Estimated by a model fitted to DFT

Task: estimate the surrogate r2SCAN+rVV10 result for a cubic V₃Sn(110)/P-Ti₃AlC(100) stack.
Answer: interfacial work of separation 4.37 J/m²

Q: What does surrogate r2SCAN+rVV10 give for a cubic Ir(111)/trigonal BaZnO₂(0001) stack (remark: this method failed a lab check: work of separation)?
A: The interfacial work of separation is 1.25 J/m².

Task: estimate the surrogate r2SCAN+rVV10 result for Ce(111) bonded to HfO₂(111) (baddeleyite type) (remark: this method failed a lab check: a work of adhesion's change between two substrates).
Answer: interfacial work of separation 1.85 J/m²

Task: estimate the surrogate r2SCAN+rVV10 result for Cmmm Ta5B6(010) on P-3m1 HfSe2(0001) (remark: this method failed a lab check: work of separation).
Answer: interfacial work of separation 0.64 J/m²

Task: estimate the surrogate r2SCAN+rVV10 result for a Cu3Au-type NbIr₃(110)/NaCl-type KI(110) stack (remark: this method failed a lab check: work of separation).
Answer: interfacial work of separation 1.03 J/m²

Task: estimate the surrogate r2SCAN+rVV10 result for a body-centered cubic Ta(110)/cubic PtAl(111) stack.
Answer: interfacial work of separation 4.41 J/m²

Task: estimate the surrogate r2SCAN+rVV10 result for a monoclinic Ni₃Sn₄(100)/tetragonal TaP(103) stack.
Answer: interfacial work of separation 2.51 J/m²

Task: estimate the surrogate r2SCAN+rVV10 result for a cubic GaSb(111)A/tetragonal TlInTe₂(100) stack.
Answer: interfacial work of separation 0.45 J/m²

Task: estimate the surrogate r2SCAN+rVV10 result for a cubic YB₆(111)/hexagonal AgCoO₂(0001) stack (remark: this method failed a lab check: work of separation).
Answer: interfacial work of separation 1.96 J/m²

Task: estimate the surrogate r2SCAN+rVV10 result for a tetragonal Pd₄S(001)/polar orthorhombic ZrO₂(100) stack (remark: this method failed a lab check: work of separation).
Answer: interfacial work of separation 1.43 J/m²

Q: What does surrogate r2SCAN+rVV10 give for F-43m ZnS(110) on Pm-3m KMgF3(100)?
A: The interfacial work of separation is 0.33 J/m².

Q: What does surrogate r2SCAN+rVV10 give for an orthorhombic Nb₂C(100)/tetragonal SrAu₂O₄(100) stack (remark: this method failed a lab check: work of separation)?
A: The interfacial work of separation is 5.14 J/m².